Machine-learning estimates.

We ran ML-DFT (r2SCAN) on MgLaCa2 [P4mm] and found that its reflectance (633 nm) is 66.3 %.

We ran ML-DFT (r2SCAN) on RuSn2MnSc7Zr3Hf18 [C2] and found that its reflectance (633 nm) is 54.8 %.

We ran ML-r²SCAN+rVV10 on Ba12Bi3P3Ir8 [I222] and found that its reflectance (633 nm) is 41.8 %.

When PtRu2Al3 [Ibam] is calculated with ML-DFT (r2SCAN), the reflectance (633 nm) is 42.9 %.

We ran ML-DFT (r2SCAN) on BiBeAgSn2 [P4/nmm] and found that its reflectance (633 nm) is 71.2 %.

We ran ML-DFT (r2SCAN) on Ni2Nb3Sb [Fd-3m] and found that its reflectance (633 nm) is 54.7 %.

We ran ML-DFT (r2SCAN) on Ba2Zn6Sn3P4 [Pmma] and found that its reflectance (633 nm) is 46.9 %.

When Co13FeAlMn3Ta3Mg [I4mm] is calculated with ML-DFT (r2SCAN), the reflectance (633 nm) is 54.9 %.

We ran ML-DFT (r2SCAN) on PtMg6Ge2 [P-62m] and found that its reflectance (633 nm) is 60.6 %.

When Hf3Rh4Cu [Pmmm] is calculated with ML-DFT (r2SCAN), the reflectance (633 nm) is 50.3 %.

We ran ML-DFT (r2SCAN) on GaAl2Zr15Se3 [Pm] and found that its reflectance (633 nm) is 54.9 %.

We ran ML-DFT (r2SCAN) on V2NAs [P63/mmc] and found that its reflectance (633 nm) is 58.6 %.

When Sc4GeAgSe2 [P2/m] is calculated with ML-r²SCAN+rVV10, the reflectance (633 nm) is 42.8 %.

We ran ML-DFT (r2SCAN) on Zr8Rh [I4/mmm] and found that its reflectance (633 nm) is 61.2 %.

We ran ML-DFT (r2SCAN) on V7Hf4P6 [Cmmm] and found that its reflectance (633 nm) is 54.4 %.

When SrLaZn3 [Pc] is calculated with ML-DFT (r2SCAN), the reflectance (633 nm) is 62.8 %.